Machine-learning estimates, not calculations

Formula & Functional & Remark & Interfacial work of separation [J m⁻²] \\
\hline
cubic TaC (100) grown on cubic RbI (100) & surrogate r2SCAN+rVV10 & this method failed a lab check: work of separation & 0.38 \\
orthorhombic Ru$_5$Si$_3$ (110) grown on cubic HfRu (110) & surrogate r2SCAN+rVV10 & - & 4.55 \\